Properties predicted by machine learning for known or invented materials (not simulated directly).

Ge2V8Se13S16 [P-1] was studied in ML-r2SCAN+rVV10, where its E equals 38.0 GPa.